{"formula": "LaGa on amorphous Al2O3", "xc": "ML-r²SCAN", "remark": "a learned potential made the glass; this method failed a lab check", "effective work function [eV]": 3.4}
{"formula": "crystalline Ta3AlN4/a-ZrO2 interface", "xc": "ML-r²SCAN", "remark": "a learned potential made the glass; this method failed a lab check", "effective work function [eV]": 3.9}
{"formula": "OsPt/a-Al2O3 interface", "xc": "ML-r²SCAN", "remark": "a learned potential made the glass; this method failed a lab check", "effective work function [eV]": 5.1}
{"formula": "PbZr/a-HfO2 interface", "xc": "ML-r²SCAN", "remark": "a learned potential made the glass; this method failed a lab check", "effective work function [eV]": 3.7}
{"formula": "largely disordered Lu/a-Al2O3 interface", "xc": "ML-r²SCAN", "remark": "a learned potential made the glass; this method failed a lab check", "effective work function [eV]": 3.3}
{"formula": "Hf3Au/a-SiO2 interface", "xc": "ML-r²SCAN", "remark": "a learned potential made the glass; this method failed a lab check", "effective work function [eV]": 3.8}
{"formula": "AuPt on amorphous Al2O3", "xc": "ML-r²SCAN", "remark": "a learned potential made the glass; this method failed a lab check", "effective work function [eV]": 5.2}
{"formula": "NbRu/a-Al2O3 interface, interfacial oxygen 2 nm⁻²", "xc": "ML-r²SCAN", "remark": "a learned potential made the glass; this method failed a lab check", "effective work function [eV]": 4.3}
{"formula": "SiZr/a-HfO2 interface, interfacial oxygen 2 nm⁻²", "xc": "ML-r²SCAN", "remark": "a learned potential made the glass; this method failed a lab check", "effective work function [eV]": 3.8}
{"formula": "crystalline Tl3MoN4/a-HfO2 interface, interfacial oxygen 4.5 nm⁻²", "xc": "ML-r²SCAN", "remark": "a learned potential made the glass; this method failed a lab check", "effective work function [eV]": 4.8}
{"formula": "Ru3Ir/a-HfO2 interface", "xc": "ML-r²SCAN", "remark": "a learned potential made the glass; this method failed a lab check", "effective work function [eV]": 4.4}
{"formula": "crystalline Cu3Tc/a-HfSiO4 interface, interfacial oxygen 4.5 nm⁻²", "xc": "ML-r²SCAN", "remark": "a learned potential made the glass; this method failed a lab check", "effective work function [eV]": 5.4}
{"formula": "Os3Ta/a-HfO2 interface, interfacial oxygen 2 nm⁻²", "xc": "ML-r²SCAN", "remark": "a learned potential made the glass; this method failed a lab check", "effective work function [eV]": 4.3}
{"formula": "Pt3Cr/a-HfSiO4 interface", "xc": "ML-r²SCAN", "remark": "a learned potential made the glass; this method failed a lab check", "effective work function [eV]": 5.1}
{"formula": "Sn3Cr/a-ZrO2 interface, interfacial oxygen 2 nm⁻²", "xc": "ML-r²SCAN", "remark": "a learned potential made the glass; this method failed a lab check", "effective work function [eV]": 4.3}
{"formula": "CuTa/a-SiO2 interface", "xc": "ML-r²SCAN", "remark": "a learned potential made the glass; this method failed a lab check", "effective work function [eV]": 4.1}
{"formula": "crystalline Ta3TiN4/a-Al2O3 interface, interfacial oxygen 7 nm⁻²", "xc": "ML-r²SCAN", "remark": "a learned potential made the glass; this method failed a lab check", "effective work function [eV]": 5.6}
{"formula": "Os3Ca/a-Al2O3 interface", "xc": "ML-r²SCAN", "remark": "a learned potential made the glass; this method failed a lab check", "effective work function [eV]": 3.4}
{"formula": "Sb3Ta on amorphous HfSiO4", "xc": "ML-r²SCAN", "remark": "a learned potential made the glass; this method failed a lab check", "effective work function [eV]": 4.8}
{"formula": "largely disordered Hf3Ca/a-HfO2 interface", "xc": "ML-r²SCAN", "remark": "a learned potential made the glass; this method failed a lab check", "effective work function [eV]": 3.4}
{"formula": "Pt3La/a-SiO2 interface", "xc": "ML-r²SCAN", "remark": "a learned potential made the glass; this method failed a lab check", "effective work function [eV]": 3.7}
{"formula": "crystalline TiZr/a-Al2O3 interface, interfacial oxygen 2 nm⁻²", "xc": "ML-r²SCAN", "remark": "a learned potential made the glass; this method failed a lab check", "effective work function [eV]": 3.6}
{"formula": "crystalline MoTi on amorphous ZrO2 with 2 O/nm² between them", "xc": "ML-r²SCAN", "remark": "a learned potential made the glass; this method failed a lab check", "effective work function [eV]": 3.7}
{"formula": "La3Os/a-ZrO2 interface", "xc": "ML-r²SCAN", "remark": "a learned potential made the glass; this method failed a lab check", "effective work function [eV]": 3.6}
{"formula": "W3Pd/a-HfSiO4 interface", "xc": "ML-r²SCAN", "remark": "a learned potential made the glass; this method failed a lab check", "effective work function [eV]": 4.4}
{"formula": "Ti3Sn on amorphous ZrO2", "xc": "ML-r²SCAN", "remark": "a learned potential made the glass; this method failed a lab check", "effective work function [eV]": 3.8}
{"formula": "Al3Si/a-HfO2 interface", "xc": "ML-r²SCAN", "remark": "a learned potential made the glass; this method failed a lab check", "effective work function [eV]": 3.5}
{"formula": "NiMo/a-ZrO2 interface, interfacial oxygen 4.5 nm⁻²", "xc": "ML-r²SCAN", "remark": "a learned potential made the glass; this method failed a lab check", "effective work function [eV]": 4.5}
{"formula": "NiSi3/a-Al2O3 interface, interfacial oxygen 4.5 nm⁻²", "xc": "ML-r²SCAN", "remark": "a learned potential made the glass; this method failed a lab check", "effective work function [eV]": 4.2}
{"formula": "Nb3W/a-Al2O3 interface, interfacial oxygen 4.5 nm⁻²", "xc": "ML-r²SCAN", "remark": "a learned potential made the glass; this method failed a lab check", "effective work function [eV]": 4.2}
{"formula": "crystalline W3PtC4/a-Al2O3 interface", "xc": "ML-r²SCAN", "remark": "a learned potential made the glass; this method failed a lab check", "effective work function [eV]": 4.4}
{"formula": "RuTa/a-ZrO2 interface, interfacial oxygen 7 nm⁻²", "xc": "ML-r²SCAN", "remark": "a learned potential made the glass; this method failed a lab check", "effective work function [eV]": 4.3}